Machine-learning estimates, not calculations

Task: estimate the surrogate HSE06 result for the zirconium–vacancy pair moving on the silicon sublattice in diamond-cubic elemental silicon (q = 0).
Answer: migration barrier 2.43 eV

Task: estimate the surrogate r2SCAN result for Mn migration by the interstitial mechanism in SiC [P63mc] (4H, charge +2).
Answer: migration barrier 2.9 eV

Q: What does ML-r2SCAN give for gallium hopping between interstitial positions in wurtzite beryllium monoxide (q = +3)?
A: The migration barrier is 1.67 eV.

Q: What does estimated r2SCAN give for nitrogen hopping between interstitial positions in polar orthorhombic hafnium dioxide (q = +3)?
A: The migration barrier is 1.08 eV.

Q: What does ML-r2SCAN give for palladium hopping between interstitial positions in β-gallia (q = +2)?
A: The migration barrier is 0.83 eV.

Task: estimate the estimated r2SCAN result for sulfur hopping between interstitial positions in rutile tin(IV) oxide (q = 0).
Answer: migration barrier 0.74 eV

Q: What does surrogate r2SCAN give for the rhenium–vacancy pair moving on the zinc sublattice in zincblende zinc telluride (q = -2)?
A: The migration barrier is 1.6 eV.

Q: What does ML-predicted r2SCAN give for the fluorine–vacancy pair moving on the sulfur sublattice in zincblende zinc(II) sulfide (q = +3)?
A: The migration barrier is 1.65 eV.

Q: What does ML-predicted HSE06 give for the lutetium–vacancy pair moving on the carbon sublattice in diamond-cubic carbon (q = -1)?
A: The migration barrier is 8.71 eV.

Q: What does surrogate HSE06 give for molybdenum hopping between interstitial positions in zincblende boron monoarsenide (q = 0)?
A: The migration barrier is 2.82 eV.

Task: estimate the ML-estimated HSE06 result for Fe migration by the interstitial mechanism in HfZrO4 [Pc] (ordered ferroelectric, charge +1).
Answer: migration barrier 1.94 eV

Q: What does ML-r2SCAN give for Co migration by the interstitial mechanism in Si2N2O [Cmc21] (orthorhombic, charge +3)?
A: The migration barrier is 0.7 eV.

Task: estimate the surrogate HSE06 result for nickel hopping between interstitial positions in zincblende aluminium arsenide (q = +1).
Answer: migration barrier 0.32 eV

Task: estimate the surrogate HSE06 result for cobalt hopping between interstitial positions in zincblende gallium monophosphide (q = +1).
Answer: migration barrier 0.72 eV

Task: estimate the ML-estimated r2SCAN result for the tin–vacancy pair moving on the cadmium sublattice in zincblende cadmium(II) telluride (q = 0).
Answer: migration barrier 1.44 eV

Task: estimate the ML-estimated HSE06 result for rhenium hopping between interstitial positions in rhombohedral yttrium oxide fluoride (q = +1).
Answer: migration barrier 1.79 eV

Task: estimate the ML-predicted HSE06 result for the nitrogen–vacancy pair moving on the fluorine sublattice in fluorite-type calcium difluoride (q = -1).
Answer: migration barrier 1.42 eV

Task: estimate the ML-predicted HSE06 result for germanium hopping between interstitial positions in zircon-type hafnium(IV) silicate (q = -2).
Answer: migration barrier 0.78 eV

Q: What does surrogate r2SCAN give for germanium hopping between interstitial positions in zircon-type ZrSiO4 (q = 0)?
A: The migration barrier is 0.44 eV.

Task: estimate the surrogate r2SCAN result for Fe migration by the interstitial mechanism in Al2O3 [R-3c] (corundum, charge +1).
Answer: migration barrier 2.71 eV

Task: estimate the ML-estimated HSE06 result for palladium hopping between interstitial positions in orthorhombic yttrium(III) fluoride (q = +3).
Answer: migration barrier 2 eV

Q: What does surrogate HSE06 give for magnesium hopping between interstitial positions in tetragonal tin(II) oxide (q = +2)?
A: The migration barrier is 0.62 eV.

Q: What does surrogate r2SCAN give for tungsten hopping between interstitial positions in tetragonal zirconium oxide (q = +6)?
A: The migration barrier is 2.92 eV.

Q: What does estimated r2SCAN give for As migration by the interstitial mechanism in LiTaO3 [R3c] (rhombohedral, charge +5)?
A: The migration barrier is 3.13 eV.

Task: estimate the estimated HSE06 result for Hf migration by the interstitial mechanism in WSe2 [P63/mmc] (bulk 2H, charge +4).
Answer: migration barrier 1.59 eV

Task: estimate the estimated r2SCAN result for Ag migration by the vacancy mechanism in TiN [Fm-3m] (rock-salt, on N's site, paired with a vacancy of N).
Answer: migration barrier 3.63 eV

Q: What does ML-predicted HSE06 give for the manganese–vacancy pair moving on the magnesium sublattice in rocksalt magnesium monoxide (q = 0)?
A: The migration barrier is 2.54 eV.

Task: estimate the ML-HSE06 result for tantalum hopping between interstitial positions in bulk 2H-tungsten(IV) sulfide (q = +5).
Answer: migration barrier 1.69 eV

Task: estimate the estimated r2SCAN result for N migration by the interstitial mechanism in In2O3 [Ia-3] (bixbyite, charge +1).
Answer: migration barrier 1.75 eV